ML estimates for known or invented materials (not simulated directly):

We ran ML-r2SCAN+rVV10 on I41/amd ZrSiO4(100) on I4/mmm Ba2HfS4(001) (remark: this method failed a lab check) and found that its work of separation (WoS) is 0.79 J/m2.
We ran ML-r2SCAN+rVV10 on cubic perovskite TaCsO₃(100) and found that its specific surface energy is 0.70 J/m2.